Learned estimates of DFT results

compound	symmetry	theory	predicted minimum direct band gap [eV]
C11H12N4O3S	P-1	ML-r2SCAN+rVV10	3.00
Br₄CdHg	P-4m2, #115	ML-r2SCAN+rVV10	2.16
Al₁₁Li₁₉Mn₉O₄₁	C2/m, #12	ML-r2SCAN+U	1.06
B₂O₆RbTa	C2/c, #15	ML-r2SCAN meta-GGA	4.19
Cs₂S₂SeV	C2/m, #12	ML-HSE06 hybrid DFT	2.22
HfO₆PtSr₂	Fm-3m, #225	ML-r2SCAN meta-GGA	2.37
H₃LaO₉STe	P-1, #2	ML-HSE06 hybrid DFT	5.71
O₇Pu₂Rb₂	C2/m, #12	ML-HSE06 hybrid DFT	2.28
Na₃O₈RbRu₂	P-3m1, #164	ML-r2SCAN meta-GGA	1.24
N₆Ta₃Y	R3, #146	ML-r2SCAN meta-GGA	2.02
As₂Cr₃In₄O₂₆Tl₄	R-3, #148	ML-HSE06 hybrid DFT	3.10
Ce₃PaRb₃S₈	R-3m, #166	ML-HSE06 hybrid DFT	2.00
CdGaAlSe3S	Cc	ML-HSE06 hybrid DFT	2.81
CaIn₂N₂	C2/c, #15	ML-r2SCAN meta-GGA	1.00
Cd₂HgS₃	Fdd2, #43	ML-r2SCANh	1.54